## AlCrAg2Te2Se2 (I4/m), at 300 K
ML-r2SCAN+rVV10 results
lattice thermal conductivity without isotope scattering: 0.9 W/m·K